These calculated values have been blurred a little, so none is exact.

In the case of Br migration by the interstitial mechanism in InGaZnO4 (P2/m, ordered crystalline, charge -1) (remark: r2SCAN's barrier changed by -0.40 eV from the smaller supercell to the larger, so it may not be converged in the cell's size; In r2SCAN another form that isn't compact lies up to 0.2 eV below the one that the barrier counts from), the E<sub>m</sub> along [0 1 0] from approximate r²SCAN is 1.23 eV.
In this work, the segregation free energy at grain boundaries (ΔF<sub>seg</sub>) for Nb-doped Ru at 600 K at the approximate r²SCAN level is -0.14 eV.
With the approximate HSE06 functional, the pairing energy for neutral defects (energy released on pairing) for C incorporated on the Ga sublattice neighboring C incorporated on the N sublattice in wurtzite GaN works out to 3.73 eV.
The conduction band lineup (second layer measured from the first layer) that approximate dielectric-dependent hybrid+SOC assigns to the interface of β-Al<sub>0.75</sub>Ga<sub>1.25</sub>O<sub>3</sub> with β-Al<sub>1.25</sub>In<sub>0.5</sub>Ga<sub>0.25</sub>O<sub>3</sub>, pseudomorphic on β-Ga<sub>2</sub>O<sub>3</sub>(010) is -0.53 eV.
